ML estimates.

VWO5F [P21] was studied in ML-r2SCAN+U, where its E_f equals -2.32 eV/atom.
Li5YO4 [Pmmn] was studied in ML-r2SCAN+rVV10, where its E_f equals -2.46 eV/atom.
Within ML-vdW-DF-cx, Sc2Se [P-3m1] is found to have an E_f of -1.09 eV/atom.
La3GaCuTc4W [Cccm] was studied in ML-DFT-r2SCAN, where its E_f equals -0.17 eV/atom.
Ca3Pd2Si3 [Cmcm] was studied in ML-DFT-r2SCAN, where its E_f equals -0.73 eV/atom.
Within ML-r2SCAN+rVV10, K2ZnZrS4 [Cm] is found to have an E_f of -1.54 eV/atom.
Ba24Mn7AlO40 [I-4m2] was studied in ML-r2SCAN+U, where its E_f equals -2.70 eV/atom.
Within ML-DFT-HSE06, Ca3Ta4O12Br2 [R-3m] is found to have an E_f of -2.98 eV/atom.